Machine-learning estimates, not calculations

According to ML-predicted HSE06, I on C's site next to O on Si's site in 4H-SiC (P63mc) (remark: shallow levels aren't counted) has a (+/2+) charge transition level above the VBM of 1.34 eV.